Surrogate-model predictions for materials that may not exist (not simulated directly).

[ML-HSE06 + SOC] MgS0.3125Se0.6875–Al0.625Ga0.375As0.375Sb0.625 heterointerface, strained to InP (110) (remark: this method failed a lab check): electron barrier from the first layer into the second = 0.12 eV